Machine-learning estimates (not first-principles results)

| Crystal | Space group | System | Theory | Result |
|---|---|---|---|---|
| KSrRh4As4 | Cmmm | (010) surface | ML-r²SCAN | DFT-r2SCAN NH3 adsorption energy -0.63 eV |
| CuIr2O4 | #227 | (100) slab | an ML model of the study of adsorption in HSE06 (starting from r²SCAN's structures) | E_ads(O) from HSE06 1.52 eV |
| In2MoO5 | #9 | (110) slab | an ML model of the study of adsorption in HSE06+D4 (starting from r²SCAN's structures) | HSE06-D4 adsorption energy of OH -0.55 eV |
| SiB5C | #8 | (001) slab | ML-RPBE | RPBE-calculated hydrogen adsorption energy ΔE_H* -0.90 eV |
| ScPtAuIn | #216 | (111) slab | ML-RPBE | RPBE-calculated hydrogen adsorption energy ΔE_H* -0.06 eV |
| Mn4Al3B | #123 | (102) slab | ML-r²SCAN | energy of sulfur adsorption with the regularized-restored SCAN (r²SCAN) functional -2.14 eV |
| HfPd9Zn2 | #123 | (113) slab | ML-r²SCAN | energy of hydrogen adsorption with the regularized-restored SCAN (r²SCAN) functional -0.69 eV |
| Mo7Si | Pm-3 | (100) surface | ML-r²SCAN | DFT-r2SCAN NH3 adsorption energy -1.18 eV |
| Zr5In3Bi4S3 | #160 | (0001) slab | an ML model of the study of adsorption in HSE06+D4 (starting from r²SCAN+rVV10's structures) | O adsorption energy (HSE06+D4) 0.53 eV |
| Zr5N4 | I4/m | (121) surface | ML-r²SCAN | DFT-r2SCAN CO adsorption energy -3.37 eV |
| MgPdAu | #8 | (100) slab | an ML model of the study of adsorption in HSE06 (starting from r²SCAN's structures) | E_ads(N) from HSE06 1.77 eV |
| Sc3Rh4Ga | #166 | (0001) slab | an ML model of the study of adsorption in HSE06 (starting from r²SCAN's structures) | E_ads(O) from HSE06 -1.11 eV |
| MoSi31 | #8 | (30-1) slab | ML-RPBE | *CH3 adsorption energy ΔE from RPBE -0.05 eV |
| Zr3VN4 | Pm-3m | (111) surface | an ML model of the study of adsorption in HSE06 (starting from r²SCAN's structures) | E_ads(O) from HSE06 -2.20 eV |
| Ta4Pd | #12 | (100) slab | ML-r²SCAN | energy of hydrogen adsorption with the regularized-restored SCAN (r²SCAN) functional -0.97 eV |
| Ni18ZnHg11Al6 | #189 | (0001) slab | ML-r²SCAN | energy of chlorine adsorption with the regularized-restored SCAN (r²SCAN) functional -0.50 eV |